{"compound": "Zn2CoO4", "space_group": "P4122", "system": "at 300 K", "method": "ML-r²SCAN+U", "lattice thermal conductivity κ_pure of isotopically pure material [W/(m·K)]": 13.0}